Output of a DFT surrogate.

We ran ML-r2SCAN with hybrid band edges on a film of a-Hf₀.₉Mg₀.₁O₁.₉ on 1L WS₂ (remark: a learned potential made the glass; this method failed a lab check) and found that its electron tunneling barrier is 2.07 eV.
We ran ML-PBEsol + SOC on LaAuIn3 [I4mm] and found that its ρ(300 K) is 25.1 μΩ·cm.
When Na₂Sc₃Sn₃AuS₉ [Pnma] is calculated with ML-r²SCAN, the optical dielectric constant calculated with r2SCAN is 8.4.
We ran ML-r2SCAN+rVV10 on Cm AlGa3N4(010) [wurtzite (11-20)] on Pm-3m BaNbO3(100) (remark: this method failed a lab check) and found that its interface separation energy is 2.69 J/m^2.
When a neutral Zn vacancy in HgZn₃Se₄ [P-43m] (Zn-rich limit) is calculated with ML-r²SCAN, the ΔEf is 3.30 eV.
When a neutral N vacancy in Zr₃Ti₃₃N₄₄ [P-1] (N-rich limit) is calculated with ML-r²SCAN, the ΔEf is 1.72 eV.
We ran ML-r²SCAN on La₂MnTe₂Pd [P6₃mc] and found that its shear modulus G is 24.2 GPa.
We ran ML-r²SCAN on a neutral Ba vacancy in Ba3LaB9O18 [P63/m] (Ba-rich) and found that its ΔEf is 11.71 eV.
When a Zr₃Tc gate on a-ZrO₂, with 4.5 O/nm² at the interface is calculated with ML-r²SCAN (remark: a learned potential made the glass), the work of separation W_sep without relaxation is 3.86 J/m^2.
We ran ML-r²SCAN on the Mg₂Nb₂NiO₈(110) surface [Pmmn] and found that its ionization energy is 6.51 eV.
We ran ML-r2SCAN+rVV10 with HSE06 band edges on tetragonal BaTiO₃(110) with a tetragonal YB₄(100) overlayer (remark: this method failed a lab check) and found that its n-type barrier height is 0.06 eV.
We ran ML-HSE06 on BaPdWO6 [P312] and found that its predicted bandgap is 3.03 eV.